Estimates, from a fitted model

Columns: ML-estimated melting temperature [K]; ML-estimated heat of formation [eV per atom]; ML-estimated Debye temperature [K]; ML-estimated total thermal conductivity [W/(m K)]
GdO: 2836 -3.1 366 16.0
ScPt4In: 1864 -0.9 255 13.1
Na2SrSe2: 1472 -1.7 261 3.20
monoclinic LuBr3 (C2/m): 1193 -2.1 134 1.48
LaLi2: 711 -0.02 205 13.1
LiGe3: 710 -0.12 320 22.9
ordered Ga0.5In0.5: 345 -0.03 159 67
orthorhombic LaCoSe3 (Pnma): 1409 -1.3 244 1.19
Na2H4Pd: 661 -0.29 304 3.28
CuInI2Se6: 709 -0.26 158 0.75
Co5Ge3 (P63/mcm): 1355 -0.20 398 8.1
AlSe: 1375 -1.0 243 14.3
PrNa2Br5: 806 -2.1 170 0.58
NiAl2Se4: 1395 -0.9 230 3.99
EuGe3Rh5: 1677 -0.69 294 11.6
SbBr5: 317 -0.47 107 0.79
Ba2Mg3H10: 1005 -0.44 400 3.73
Ba5B3: 1103 -0.18 134 1.71
Tc3TeBr14: 575 -0.55 125 0.70
GeO: 1023 -1.4 380 6.4
La3Bi: 1714 -0.67 166 6.2
K3CuIrF9: 875 -2.4 255 1.42
Tl2SnP2F14: 484 -2.5 171 0.60
Rb3PrBr6: 975 -2.1 126 0.59
Tl2SbF7: 617 -2.2 148 0.80
ZrNiHg: 1378 -0.41 265 10.9
SrZn: 889 -0.19 196 30.1
CaCuBr4: 748 -1.4 156 1.17
Tl3Cd2Fe6Hg4: 918 0.14 185 8.7
Sr2CaSi4B2O14 (I-42m): 1748 -3.2 584 2.22
Br7H10NO6Se4Te20: 518 -0.32 153 0.69
Nd26Mg8Sn9: 1311 -0.51 201 2.19